Estimates, from a fitted model

# ML-estimated band gap energy [eV]; ML-estimated average volume per atom [Å³ per atom]
Cr0.97V0.03C6O6 | 3.2 15.9
Cu2Ba2ZrS5 | 1.4 22
Ag2SeBr6 | 2.2 29
RbNdZn0.01Cd0.99Te3 | 1.8 36
ZrWO5 | 3.8 16.5
Ge0.04TePb0.96 | 0.30 33
Sc2P3N7 (C2/c) | 3.8 10.4
Ag0.193Cu1.737Zn0.98Si1.03Se4 | 2.2 21
Ag2ZnGeS0.67Se3.33 | 1.8 24
Ba4V2Se6O21 | 2.9 16.0
GaLiN4C2 | 4.6 12.5
CdLi2GeSe4 (Pc) | 2.2 24
Fe7O5F11 | 3.1 11.6
RbTlS2 | 2.2 29
CuIn0.91Ga0.09Se2 (I-42d) | 1.0 24
FeGe4Sb4 | 0.35 23
Ge1.9Sn0.1Sb2Te2Se3 | 0.74 27
Ba2Cd0.25Zn0.75Se3 (Pnma) | 2.6 30
Sn6Ba4Te3O20 | 3.2 15.2
Dy2S2.3Se0.7 | 2.5 24
TiMgSe3 (P6_3/mmc) | 0.52 22
CuCaTeF | 2.7 19.1
Cu0.68Ag0.276Li0.024InTe2 | 0.9 31
Lu0.81Tm0.19VO4 | 3.7 12.9
BiBa2AsSe5 | 1.2 30
Pb1.88Ca0.12NiTeS6 | 1.2 23
AgCe2CsS4 | 2.0 28
Y1.7Pr0.3CoPtO6 | 1.9 11.7
CrCaAsHO5 | 2.9 11.4
CdNa2GeO4 | 3.7 14.3
RhFeCuS4 (Imma) | 0.32 16.8
Al0.8Ga1.2O3 | 5.9 9.6